Surrogate-model predictions for materials that may not exist (not simulated directly)

With ML-HSE06, we obtain for Sr$_{3}$NiO$_{5}$ in I4/mcm, tetragonal a high-frequency dielectric constant of 4.7.
Calculations on Lu8Sn2N3O3 in P63/mmc with ML-r2SCAN yield an ω$_{p}$ of 3.1 eV.